Rough figures, taken from calculations and perturbed at random.

For the Σ = 11 (113) boundary in copper with sulfur segregated to the large-volume substitutional site in a supercell 4 times the base cell, the segregation energy normalised per defect at the approximate DFT-r2SCAN level of theory is -0.38 eV.
Property: segregation energy relative to the bulk; system: substitutional Se on Ge site 3 of plane 4, with 1 Ge and 3 Si nearest neighbors, in sample 4 of an amorphous Ti$_{0.33}$(Si,Ge)0.67 contact to Si$_{0.5}$Ge$_{0.5}$; approximate r2SCAN (Ansatz, on VASP's structure) value: -0.02 eV.
Checked the approximate DFT-r2SCAN work of separation with slabs frozen at the interface geometry for NiPt on amorphous SiO2 (remark: a learned potential made the glass) and got 0.50 J/m2.
Next is the C-In pair (CO–InHf) in monoclinic HfO$_{2}$ (remark: the host may rearrange around C_O–In_Hf(+5)), where approximate DFT-r2SCAN puts the metastable (+5/+4) transition level above the valence band at about 2.19 eV.
In the approximate DFT-HSE06 description of Te in place of As or P at the interface of In0.5Al0.5As on InP(001) (1.43×10¹⁴ per cm²), the energy of the P-site substitutional defect in the fourth atomic layer on the InP side, relative to the primary interface site is about 0.0 eV.
The approximate PBE0 value of the (0/-1) acceptor level above the valence band for an oxygen divacancy (VO–VO) in alpha-Al$_{2}$O$_{3}$ (R$\bar{3}$c, No. 167) is about 7.13 eV.
Turning to nitrogen in rhodium at 650 K, the approximate DFT-r2SCAN Gibbs energy of GB segregation amounts to about -1.15 eV.
Approximate r2SCAN+rVV10 with HSE06 band edges predicts the CBO (AlSb relative to Bi$_{2}$In$_{4}$S$_{9}$) for zinc-blende AlSb(110) on top of monoclinic Bi$_{2}$In$_{4}$S$_{9}$(001) to be about 0.4 eV.
If approximate DFT-HSE06 is used for the vacancy-H pair (Vac$_{\mathrm{Al}}$–H$_{\mathrm{i}}$) in AlN, the resulting (-1/-2) double acceptor level above the valence band is 2.24 eV.
For InP/In$_{0.875}$Al$_{0.125}$As$_{0.1875}$P$_{0.8125}$ grown on In$_{0.25}$Ga$_{0.75}$As(110), we find the approximate HSE06 with spin–orbit coupling CBO (In$_{0.875}$Al$_{0.125}$As$_{0.1875}$P$_{0.8125}$ relative to InP) to be about 0.16 eV.
For reference, the approximate DFT-r2SCAN Gibbs energy of GB segregation for rhodium in molybdenum at 400 K is about -1.2 eV.
Property: 3D migration energy barrier E$_{m}$; system: Hf migration by the vacancy mechanism in BN (F-43m, zinc-blende, on B's site, paired with a vacancy of B, charge -2); approximate DFT-HSE06 value: about 5.62 eV.
Our approximate r2SCAN with HSE06 band edges estimate of the Schottky barrier height for holes for the PtBi/ZnTe(001) interface (remark: this method failed its lab check) is about 0.51 eV.
With the approximate dielectric-dependent hybrid with spin–orbit coupling functional, the CBO (β-Al$_{0.75}$Ga$_{1.25}$O$_{3}$ relative to β-Al$_{0.5}$Ga$_{1.5}$O$_{3}$) for β-(Al$_{0.25}$Ga$_{0.75}$)$_{2}$O$_{3}$/β-(Al$_{0.375}$Ga$_{0.625}$)$_{2}$O$_{3}$ grown on β-Al$_{0.5}$Ga$_{1.5}$O$_{3}$($\bar{2}$01) works out to 0.19 eV.
